{"compound": "Mn2CaGe2", "space_group": "Fddd", "method": "ML-r2SCAN", "intraband plasma frequency [eV]": 1.47}
{"compound": "Tb6Ni2Sn", "space_group": "Immm", "method": "ML-r2SCAN", "intraband plasma frequency [eV]": 1.69}
{"compound": "Sr2PtGa4Al3", "space_group": "P-4m2", "method": "ML-r2SCAN", "intraband plasma frequency [eV]": 4.68}
{"compound": "BiHgSe", "space_group": "P-3m1", "method": "ML-r2SCAN+rVV10", "intraband plasma frequency [eV]": 1.24}
{"compound": "Mo2CrSc3La6As15", "space_group": "Cm", "method": "ML-r2SCAN+rVV10", "intraband plasma frequency [eV]": 2.34}
{"compound": "PdGa6", "space_group": "P4/mmm", "method": "ML-r2SCAN", "intraband plasma frequency [eV]": 7.29}
{"compound": "YPtCuSn2", "space_group": "I-4m2", "method": "ML-r2SCAN", "intraband plasma frequency [eV]": 5.28}
{"compound": "TaTiC", "space_group": "C2/m", "method": "ML-r2SCAN", "intraband plasma frequency [eV]": 3.75}